Properties predicted by machine learning for real and hypothetical materials (not first-principles results)

According to ML-r²SCAN with HSE06 band edges, Zr<sub>2</sub>Ga in contact with AlN(000-1) (remark: this method failed a lab check) has an electron barrier of 1.7 eV. According to ML-r²SCAN with HSE06 band edges, ScB<sub>2</sub> in contact with ZnO(10-10) (remark: this method failed a lab check) has an electron barrier of -0.1 eV. According to ML-r²SCAN with HSE06 band edges, YIr on AlAs(001) (remark: this method failed a lab check) has an electron barrier of 0.6 eV. At the ML-r²SCAN with HSE06 band edges level, YC2 on GaP(001) (remark: this method failed a lab check) shows an electron barrier of 1.0 eV. At the ML-r²SCAN with HSE06 band edges level, Ta<sub>2</sub>Co in contact with Si(111) (remark: this method failed a lab check) shows an electron barrier of 0.5 eV. At the ML-r²SCAN with HSE06 band edges level, TaRu in contact with F-terminated diamond(111) (remark: this method failed a lab check) shows an electron barrier of 0.6 eV. According to ML-r²SCAN with HSE06 band edges, NiAs in contact with N-terminated diamond(100) (remark: this method failed a lab check) has an electron barrier of 3.1 eV. At the ML-r²SCAN with HSE06 band edges level, RuB<sub>2</sub> in contact with InP(100) (remark: this method failed a lab check) shows an electron barrier of 0.3 eV. At the ML-r²SCAN with HSE06 band edges level, RhPb in contact with SiGe(100) (remark: this method failed a lab check) shows an electron barrier of 0.8 eV. At the ML-r²SCAN with HSE06 band edges level, YAu in contact with diamond(100) (remark: this method failed a lab check) shows an electron barrier of 4.5 eV. According to ML-r²SCAN with HSE06 band edges, Ti<sub>2</sub>Pd<sub>3</sub> in contact with β-Ga<sub>2</sub>O<sub>3</sub>(010) (remark: this method failed a lab check) has an electron barrier of 0.2 eV. According to ML-r²SCAN with HSE06 band edges, Mo<sub>3</sub>Ge in contact with 3C-SiC(110) (remark: this method failed a lab check) has an electron barrier of 0.5 eV. At the ML-r²SCAN with HSE06 band edges level, Ni<sub>2</sub>Si in contact with O-terminated diamond(110) (remark: this method failed a lab check) shows an electron barrier of 3.7 eV. At the ML-r²SCAN with HSE06 band edges level, RuB<sub>2</sub> in contact with Cd<sub>2</sub>SeTe(001) (remark: this method failed a lab check) shows an electron barrier of 0.0 eV. According to ML-r²SCAN with HSE06 band edges, Ni<sub>2</sub>Ga<sub>3</sub> in contact with InAlP<sub>2</sub>(110) (remark: this method failed a lab check) has an electron barrier of 1.1 eV. At the ML-r²SCAN with HSE06 band edges level, WIr in contact with Si(111) (remark: this method failed a lab check) shows an electron barrier of 0.6 eV. According to ML-r²SCAN with HSE06 band edges, La3Sn7 on InP(001) (remark: this method failed a lab check) has an electron barrier of 0.1 eV. At the ML-r²SCAN with HSE06 band edges level, TiPdGe on 6H-SiC(0001) (remark: this method failed a lab check) shows an electron barrier of 0.8 eV. According to ML-r²SCAN with HSE06 band edges, ScCu<sub>2</sub>Ga in contact with GaN(10-10) (remark: this method failed a lab check) has an electron barrier of 0.8 eV. According to ML-r²SCAN with HSE06 band edges, HfGa3 on AlGaN2(10-10) (remark: this method failed a lab check) has an electron barrier of 1.3 eV. According to ML-r²SCAN with HSE06 band edges, Ca5Si3 on CdTe(001) (remark: this method failed a lab check) has an electron barrier of -0.1 eV. At the ML-r²SCAN with HSE06 band edges level, Cr in contact with Si(110) (remark: this method failed a lab check) shows an electron barrier of 0.4 eV. At the ML-r²SCAN with HSE06 band edges level, Fe<sub>3</sub>Si in contact with SiGe(100) (remark: this method failed a lab check) shows an electron barrier of 0.6 eV. According to ML-r²SCAN with HSE06 band edges, NbAu<sub>2</sub> in contact with InAs(100) (remark: this method failed a lab check) has an electron barrier of -0.4 eV.